# ML estimates

Ca5GeP2 (#5) was studied in ML-HSE06, where its estimated E_gap equals 0.81 eV. NiSb2TeO8 (#2) was studied in ML-HSE06, where its estimated E_gap equals 2.22 eV. Within ML-GW (G₀W₀@HSE06), YZnAg3P3Se3 (#2) is found to have an estimated E_gap of 1.32 eV. ordered In8Se2.5S10.5 (#66) was studied in ML-HSE06, where its estimated E_gap equals 1.75 eV. Within ML-HSE06, Mn4CdHgTe8 (#74) is found to have an estimated E_gap of 0.00 eV. Ba2Sr4As3P (#156) was studied in ML-G0W0 with spin-orbit coupling, where its estimated E_gap equals 1.94 eV. Within ML-HSE06, Mg2InH2 (#139) is found to have an estimated E_gap of 0.00 eV. SrO2 (R-3) was studied in ML-HSE06, where its estimated E_gap equals 4.99 eV. Within an ML model of an optimally tuned hybrid with spin-orbit coupling, Cs3InO3 (#14) is found to have an estimated E_gap of 4.58 eV. Within ML-DD-RSH-CAM with spin-orbit coupling, AgGaSeS (#24) is found to have an estimated E_gap of 2.33 eV. Within ML-HSE06, KPbAs (#186) is found to have an estimated E_gap of 0.69 eV. Zn2Al6Se11 (#60) was studied in ML-DD-r2SCANH, where its estimated E_gap equals 3.53 eV. Within ML-HSE06, BeGaAlTiO6 (#8) is found to have an estimated E_gap of 4.50 eV. NaLi2Fe3O6 (#13) was studied in ML-HSE06, where its estimated E_gap equals 3.19 eV. Within ML-HSE06, Sr2Y2Al9Cu5Pd4 (#139) is found to have an estimated E_gap of 0.00 eV. Within ML-GW (G₀W₀@r2SCAN), Pr6In2GaSb3O21 (Imma) (remark: 4f levels left out) is found to have an estimated E_gap of 4.47 eV. Cu2CoTeO6 (#49) was studied in ML-HSE06, where its estimated E_gap equals 2.49 eV. Na3CrN3 (#4) was studied in ML-HSE06, where its estimated E_gap equals 2.18 eV. Within ML-HSE06, KInAgBr5 (#3) is found to have an estimated E_gap of 2.88 eV. Within ML-HSE06, Si12Co4C15 (#217) is found to have an estimated E_gap of 1.12 eV. Na4PdP2S8 (I-42m) was studied in ML-HSE06, where its estimated E_gap equals 2.69 eV. ZnPb2GeN4 (#82) was studied in ML-HSE06, where its estimated E_gap equals 0.05 eV. Within ML-HSE06, SrTi2O4 (P42nm) is found to have an estimated E_gap of 1.34 eV. Within ML-HSE06, Ni2MnO4 (Fddd) is found to have an estimated E_gap of 2.05 eV. Within ML-HSE06, ThMo7N8 (#225) is found to have an estimated E_gap of 0.00 eV. Within ML-HSE06, La4N2S3 (#12) is found to have an estimated E_gap of 2.20 eV. LaS3O9 (#9) was studied in ML-HSE06, where its estimated E_gap equals 3.37 eV. Zn4MoO7 (R3) was studied in ML-HSE06, where its estimated E_gap equals 3.33 eV. K2Rb2Sr2Zn2OsO10 (#87) was studied in ML-HSE06, where its estimated E_gap equals 1.70 eV. Within ML-HSE06, BiN2F3 (P21/m) is found to have an estimated E_gap of 6.38 eV. Within ML-HSE06, Ba(SeH)I (#79) is found to have an estimated E_gap of 4.25 eV. Rb3GaF6 (#2) was studied in ML-HSE06, where its estimated E_gap equals 8.05 eV.